ML-r2SCAN predicts that Al4Nb24Mn3Ge2C21 (Immm, #71) has a DOS at the Fermi level of 0.30 per eV per atom.

ML-r2SCAN+SOC gives GaYBa2O5 (P21/c, #14) a valence-band spin-splitting strength α_v of 0.000 eV Å.

ML-r2SCAN gives the (112) surface of La2NiRh4As3 (P-4m2) an azimuthally averaged tensile surface stress of 1.4 N/m.

ML-r2SCAN+rVV10 with HSE06 band edges gives Se vacancy in SnSe2 (Ibam) (in the growth that favours it most) (remark: further charges may be stable) a charge-state 0 formation energy (E_F at the VB maximum) of 1.1 eV.

ML-r2SCAN+U gives SbCrO4 (Cmcm, #63) a highest long-wavelength LO phonon frequency ω_LO of 821 cm⁻¹.

ML-r2SCAN predicts that ZnZrN2 (Pna21) has a magnetic moment per atom of 0.00 μB per atom.

ML-r2SCAN+U and HSE06 gives MnV2O10S2 (Fdd2, #43) an ionic part of the relative permittivity of 6.

ML-r2SCAN+SOC gives C20F16Cl2Al4 (P-1, #2) a spin-orbit-induced spin splitting in the conduction band of 0 meV.

ML-r2SCAN+rVV10 gives the HfSi(001)/Al5C3N(0001) interface, fit 2 a potential step due to the interface dipole of 0.7 eV.

ML-r2SCAN gives Mg3Ca5 (P4/mmm, #123) a transverse wave speed c_T of 2.9 km/s.

ML-r2SCAN+rVV10 gives the (11-2) Bi2Ba2O2S3 surface (C2/m, #12) (from the bulk band edges) an electron affinity of 2.8 eV.

ML-r2SCAN+rVV10 gives HfNiSe3 (C2/m, #12) an unscreened intraband plasma energy of 1.6 eV.

ML-r2SCAN gives Au2Rh3Pd3HgNb12 (P6322, #182) a 550 nm reflectance of 60 %.

ML-r2SCAN gives Hf6Al6Ge4IrRu (P-62m, #189) a Poisson's ratio σ of 0.26.

ML-HSE06+SOC gives the interface of GaAs1−xSbx (x = 0.9375) with In0.5Al0.0625Ga0.4375Sb grown on InAs(001) an estimated E_g(In0.5Al0.0625Ga0.4375Sb) of 0.41 eV.

ML-r2SCAN+rVV10 predicts that SmKCs2Cl6 (Fm-3m, #225) has a longitudinal acoustic velocity of 3.3 km/s.

ML-r2SCAN gives TaGa2FeC (P4/mmm) an ε″ (interband, 3 eV) of 17.

ML-r2SCAN+rVV10 predicts that the BaCu2O2(001)/SrTiO3(110) interface has a shortest interatomic distance across the interface of 1.9 Å.

ML-r2SCAN gives Zn2CrNb (P4/mmm, #123) a quasi-static Q_LSPR (−ε_1/ε_2) at 633 nm of 0.0.

ML-r2SCAN gives AgZn4Ge (Imma, #74) a reflectance at the local minimum of the reflection spectrum of 72 %.

ML-r2SCAN+rVV10 and r2SCAN predicts that SnRaSeTe (Pnma, #62) has a frequency of the most intense IR-active phonon of 82 cm⁻¹.

ML-GW (G0W0 from r2SCAN) predicts that Sr6SeTe5 (C2) has an estimated minimum direct band gap of 3.8 eV.

ML-r2SCAN gives Mg3RuIr2Sn3 (P-62m) a θ_D of 293 K.

ML-r2SCAN predicts that BRhF6 (R-3) has a frequency of the most intense IR-active phonon of 920 cm⁻¹.